# Values estimated by a neural network for materials that may not exist

We ran ML-HSE06 + spin-orbit coupling on Mg0.375Cd0.1875Zn0.4375O/Al0.8125In0.1875N on GaN(0001) (remark: this method failed a lab check) and found that its band offset CBM(Al0.8125In0.1875N) − CBM(Mg0.375Cd0.1875Zn0.4375O) is 0.7 eV.
We ran ML-HSE06 + spin-orbit coupling on a CdxMg1−xSe (x = 0.0625)/ZnTe heterostructure, strained to In0.8125Ga0.1875As (001) (remark: this method failed a lab check) and found that its band offset CBM(ZnTe) − CBM(Cd0.0625Mg0.9375Se) is 0.5 eV.
When GaAs0.3125P0.6875/GaAs0.625P0.375 on GaAs0.75P0.25(001) is calculated with ML-HSE06 + spin-orbit coupling (remark: this method failed a lab check), the band offset CBM(GaAs0.625P0.375) − CBM(GaAs0.3125P0.6875) is 0.0 eV.
When an In0.25Al0.5Ga0.25N/GaN heterostructure, strained to GaN (10−10) is calculated with ML-HSE06 + spin-orbit coupling (remark: this method failed a lab check), the band offset CBM(GaN) − CBM(In0.25Al0.5Ga0.25N) is 0.1 eV.
We ran ML-HSE06 + spin-orbit coupling on a HgxCd1−xSe (x = 0.1875)/In0.75Al0.25As0.625P0.375 heterostructure, strained to InAs (001) (remark: this method failed a lab check) and found that its band offset CBM(In0.75Al0.25As0.625P0.375) − CBM(Hg0.1875Cd0.8125Se) is 0.4 eV.
We ran ML-HSE06 + spin-orbit coupling on an In0.3125Al0.25Ga0.4375As/In0.6875Ga0.3125As0.5P0.5 heterostructure, strained to In0.625Al0.375As (001) (remark: this method failed a lab check) and found that its band offset CBM(In0.6875Ga0.3125As0.5P0.5) − CBM(In0.3125Al0.25Ga0.4375As) is -0.2 eV.
When an InxGa1−xAs (x = 0.3125)/AlAs heterostructure, strained to InP (001) is calculated with ML-HSE06 + spin-orbit coupling (remark: this method failed a lab check), the band offset CBM(AlAs) − CBM(In0.3125Ga0.6875As) is 0.6 eV.
We ran ML-HSE06 + spin-orbit coupling on a Ge/GaAs1−xSbx (x = 0.0625) heterostructure, strained to ZnS0.4375Te0.5625 (001) (remark: this method failed a lab check) and found that its band offset CBM(GaAs0.9375Sb0.0625) − CBM(Ge) is 0.0 eV.
When an In0.5Al0.3125Ga0.1875As/AlAs1−xSbx (x = 0.4375) heterostructure, strained to AlAs (001) is calculated with ML-HSE06 + spin-orbit coupling (remark: this method failed a lab check), the band offset CBM(AlAs0.5625Sb0.4375) − CBM(In0.5Al0.3125Ga0.1875As) is 0.2 eV.
We ran ML-HSE06 + spin-orbit coupling on Mg0.5Cd0.5Te/GaP0.625Sb0.375 on In0.125Al0.875Sb(001) (remark: this method failed a lab check) and found that its band offset CBM(GaP0.625Sb0.375) − CBM(Mg0.5Cd0.5Te) is -0.9 eV.
We ran ML-HSE06 + spin-orbit coupling on Hg0.5Cd0.5S/In0.75Ga0.25As0.25P0.75 on Hg0.5Cd0.5S(110) (remark: this method failed a lab check) and found that its band offset CBM(In0.75Ga0.25As0.25P0.75) − CBM(Hg0.5Cd0.5S) is 0.5 eV.
When an Al0.0625Ga0.9375As0.625P0.375/InxAl1−xP (x = 0.75) heterostructure, strained to GaAs (001) is calculated with ML-HSE06 + spin-orbit coupling (remark: this method failed a lab check), the band offset CBM(In0.75Al0.25P) − CBM(Al0.0625Ga0.9375As0.625P0.375) is 0.0 eV.
When an InxGa1−xAs (x = 0.1875)/In0.1875Al0.8125As0.9375Sb0.0625 heterostructure, strained to GaAs (001) is calculated with ML-HSE06 + spin-orbit coupling (remark: this method failed a lab check), the band offset CBM(In0.1875Al0.8125As0.9375Sb0.0625) − CBM(In0.1875Ga0.8125As) is 0.3 eV.
When an In0.625Al0.1875Ga0.1875As/In0.4375Al0.5625P0.4375Sb0.5625 heterostructure, strained to InAs (001) is calculated with ML-HSE06 + spin-orbit coupling (remark: this method failed a lab check), the band offset CBM(In0.4375Al0.5625P0.4375Sb0.5625) − CBM(In0.625Al0.1875Ga0.1875As) is 0.9 eV.
When an Al0.8125Ga0.1875As0.5625P0.4375/CdS0.8125Se0.0625Te0.125 heterostructure, strained to InP (001) is calculated with ML-HSE06 + spin-orbit coupling (remark: this method failed a lab check), the band offset CBM(CdS0.8125Se0.0625Te0.125) − CBM(Al0.8125Ga0.1875As0.5625P0.4375) is -0.6 eV.
We ran ML-HSE06 + spin-orbit coupling on an In0.3125Ga0.6875As0.75Sb0.25/InxAl1−xAs (x = 0.9375) heterostructure, strained to CdS (110) (remark: this method failed a lab check) and found that its band offset CBM(In0.9375Al0.0625As) − CBM(In0.3125Ga0.6875As0.75Sb0.25) is -0.2 eV.